{"formula": "Y(OH)2Cl", "sg": "P21/m, no. 11", "case": "(101) surface plane", "xc": "ML-r2SCAN+rVV10", "surface formation energy [J/m^2]": 0.6}
{"formula": "Sr3ZrSe5", "sg": "Cmcm", "xc": "ML-HSE06 hybrid DFT", "estimated electronic band gap [eV]": 1.2}
{"formula": "RbNa3Ag2P2", "sg": "Pm", "xc": "ML-r2SCAN meta-GGA", "hole effective mass [m_e]": 1.1}
{"formula": "Na7Nb5AlGaO19", "sg": "P21, no. 4", "case": "(201) surface plane", "xc": "ML-r2SCAN meta-GGA", "surface formation energy [J/m^2]": 1.0}
{"formula": "Pd2SbAs2P", "sg": "R3m, no. 160", "xc": "ML-r2SCAN meta-GGA", "estimated electronic band gap [eV]": 0.0}
{"formula": "manganese gold germanide (Mn2Au6Ge)", "sg": "Amm2, no. 38", "xc": "ML-r2SCAN meta-GGA", "enthalpy of formation [eV atom⁻¹]": -0.1}
{"formula": "Nb-Cr-Ru-Rh compound Nb3CrRu2Rh2", "sg": "Cmc21, no. 36", "xc": "ML-r2SCAN meta-GGA", "shear elastic modulus [GPa]": 83}
{"formula": "crystalline CdTiN2 electrode on a-HfSiO4", "xc": "ML-r2SCAN meta-GGA", "remark": "a learned potential made the glass; this method failed a lab check", "WF_eff [eV]": 4.3}
{"formula": "PGaN2", "sg": "Pmc21, no. 26", "case": "sulfur atom occupying a nitrogen lattice site", "xc": "ML-r2SCAN with HSE06 band edges", "remark": "further charges may be stable", "trap level Et − Ev (+/0) [eV]": 2.3}
{"formula": "RuAg2Au8", "sg": "C2/m", "xc": "ML-r2SCAN meta-GGA", "estimated electronic band gap [eV]": 0.0}
{"formula": "PdH/AlGaN2(000-1) Schottky contact", "xc": "ML-r2SCAN with HSE06 band edges", "remark": "this method failed a lab check", "Schottky barrier to the conduction band [eV]": 1.7}
{"formula": "Cs-Mg-Bi compound Cs4MgBi2", "sg": "P21/c, no. 14", "case": "temperature: 300", "xc": "ML-r2SCAN meta-GGA", "isotope-pure κph at T = 300 K, averaged over directions (BTE, r2SCAN) [W/m-K]": 0.27}